Crystal & Space group & Method & Result \\
\hline
CaNb2O(As4O13)(As2O7) & C2/m & ML-HSE & bandgap calculated with spin–orbit coupling (SOC) 4.21 eV \\
Sr3YSi8 & R32 & ML-r²SCAN & ωp,min 1.73 eV \\
Mg2HgS3 & Fdd2 & ML-r²SCAN & specific heat at constant volume at 298 K 0.390 J/g·K \\
Mn3Pd4Sn & Im-3m & ML-r²SCAN & volume 15.6 Å³ per atom \\